Machine-learning estimates, not calculations

cubic La(100)/tetragonal Ta2B(001) / estimated r2SCAN+rVV10 / W_sep: 2.96 J/m^2
hexagonal WC(10-10)/tetragonal YSi2(001) / estimated r2SCAN+rVV10 / W_sep: 3.56 J/m^2